Surrogate-model predictions for known or invented materials (not first-principles results)

At the ML-HSE06 level, C20H14ClN (P-1) shows a predicted band gap of 3.23 eV. At the ML-r2SCAN level, AuAg2 (Pa-3) shows a shear modulus of 26.9 GPa. According to ML-r²SCAN with HSE06's shift, a-Ga0.6Si0.32Hf0.08O0.7N0.67 (remark: a learned potential made the glass; this method failed a lab check) has a predicted optical band gap (Tauc) of 3.54 eV. According to ML-r²SCAN+rVV10, Ga4Te5Se5 (P222_1) has a shear modulus of 16.1 GPa. According to ML-r2SCAN, Yb5AuTl4(110) (P4/mmm) has a workfunction of 3.40 eV. At the ML-r2SCAN level, a neutral platinum vacancy (VPt) in CaPtSc (Pnma) (Pt-rich growth conditions) shows an E_f of 3.55 eV. At the ML-r2SCAN level, a-SnO2–In2O3–ZrO2 (83.3 mol% SnO2, 11.1 mol% In2O3, 5.6 mol% ZrO2) (remark: a learned potential made the glass) shows a static relative permittivity of 15.2. According to ML-r2SCAN, Hf2RhPt3 (Cmmm) has a shear modulus of 92 GPa.